# Estimates from a network trained on simulations for known or invented materials (not calculations)

Within ML-r2SCAN, TaLaCaO4F2 (P-1) is found to have a valence-band hole effective mass of 4.0 mₑ.
Within ML-r²SCAN+rVV10, amorphous Ag14Te86 (at.%) (remark: a learned potential made the glass) is found to have an energy of formation of 0.10 eV atom⁻¹.